Estimated by a model fitted to DFT

ML-predicted HSE gives a defect pair of a Nb-on-W substitution and a Zr-on-W substitution in 2H-tungsten diselenide (remark: shallow levels aren't counted) a charge-state transition level (-/2-) referenced to the VBM of 0.61 eV.